Machine-learning estimates for known or invented materials (not first-principles results):

[ML-r2SCAN+rVV10 shifted to the HSE06 gap] Ba₂S₂Se₂Zr (space group I4/mmm): ordinary refractive index at 589 nm = 3.02